Estimates for ideal, clean interfaces

formula  functional  remark  work of separation (WoS) [J m-2]
ScSe(100) with a Ru(0001) overlayer  ML-r2SCAN+rVV10  -  2.34
C2/c ZrMo2O8(20-1) on P63/mmc BN(0001)  ML-r2SCAN+rVV10  -  0.26
SrZn2As2(0001) with a Ru7B3(0001) overlayer  ML-r2SCAN+rVV10  this method failed a lab check: work of separation  2.87
Fm-3m NbC(100) on P4/mcc NbTe4(111)  ML-r2SCAN+rVV10  -  0.67
P4/nmm ZrS(001) on Pbcn W2C(111)  ML-r2SCAN+rVV10  -  2.1
TaON(100) with a Mo3Ge(100) overlayer  ML-r2SCAN+rVV10  this method failed a lab check: work of separation  2.44
BaBr2(101) with a LiBr(110) overlayer  ML-r2SCAN+rVV10  -  0.43
FeNi(001) with a VN(100) overlayer  ML-r2SCAN+rVV10  -  3.69